Approximate values: calculated results with some random noise added.

With the approximate DFT-HSE06 functional, the binding energy (isolated defects minus complex) for Fermi energy at the conduction band edge for Cl on Se's site next to Mo on W's site in 2H-WSe2 (P63/mmc) works out to 0.43 eV.
At the approximate DFT-r2SCAN level, the unrelaxed work of adhesion for a-HfO2 with a Ni3Fe overlayer (remark: a learned potential made the glass) is about 1.99 J/m².
For a carbon–arsenic defect pair (C(O)–As(Si)) in α-quartz SiO2 (P3221, #154) (remark: As_Si–C_O(+1) can rearrange into a lower defect; As_Si–C_O can rearrange into a lower defect), the approximate PBE0 (+/0) donor level above the valence band is 3.29 eV.
The rigid work of separation for 1L-PbI2 contacted by Cd(10-10), according to approximate r²SCAN+rVV10, is 1.06 J/m².
Estimated CBM of Hg0.25Cd0.75Se relative to CdS0.6875Te0.3125 for CdS0.6875Te0.3125/Hg0.25Cd0.75Se on GaSb(001) (approximate HSE06 with spin–orbit coupling): about -0.41 eV.
Method: approximate DFT-HSE06; property: 3D migration barrier; structure: vacancy-assisted diffusion of substitutional boron on scandium sites in bixbyite Sc2O3 (triply negative); value: 2.4 eV.
When a fluorine–fluorine defect pair (F(O)–F(O)) in sinoite (Si2N2O) is treated with approximate DFT-HSE06, the (2+/0) transition level above the valence band is 3.41 eV.
System: oxygen hopping between interstitial positions in bulk 2H-WSe2 (net charge 0); functional: approximate DFT-r2SCAN; upper bound to the energy barrier for migration in three dimensions: about 2.25 eV.
Approximate DFT-HSE06 3D migration barrier for vacancy-assisted diffusion of substitutional tellurium on arsenic sites in zinc-blende GaAs (doubly negative): about 3.1 eV.
With approximate r²SCAN+rVV10, the rigid work of separation for 1L-MoSSe (S side down) contacted by As(01-12) is about 0.47 J/m².
Note that the approximate DFT-r2SCAN metastable acceptor ionization energy (0/-) for silicon-site tin (Sn(Si)) in β-Si3N4 (P63/m, #176) is about 4.49 eV.
We report the approximate dielectric-dependent hybrid with spin–orbit coupling VBM of β-Al0.25Ga1.75O3 relative to β-Al1.25In0.5Ga0.25O3 for β-(Al0.125Ga0.875)2O3/β-Al1.25In0.5Ga0.25O3 on a (010) β-Al0.25Ga1.75O3 substrate (remark: this method failed a lab check: barrier for holes) as about 0.10 eV.
Q: What is the approximate r²SCAN+rVV10 ideal work of separation (W_sep) for a monoclinic Ga2O3(100)/tetragonal ScPO4(110) junction? A: 0.35 J/m².
Here the binding energy (isolated defects minus complex) for C(N) (q = -1) + Mg(Al) (q = -1) -> (C(N)–Mg(Al)) (q = -2) for a magnesium–carbon defect pair (Mg(Al)–C(N)) in wurtzite AlN is given by approximate DFT-r2SCAN as -0.9 eV.
With exchange and correlation described by approximate DFT-r2SCAN, the GB segregation energy E_seg per defect for the Σ5(210) Mo GB co-doped with C (interstitial position 3) and S (compact substitutional position) is about -2.27 eV.
The approximate DFT-r2SCAN prediction for the lowest calculated energy vs. the NN pair (charge +2, separation 4.81 Å) of a rhenium–chlorine defect pair (Re(W)–Cl(Se)) in 2H-WSe2 is about -0.49 eV.
For reference, the approximate DFT-HSE06 migration barrier height along [0 0 1] for C migration by the interstitial mechanism in HfO2 (P21/c, monoclinic, charge +4) is about 1.0 eV.
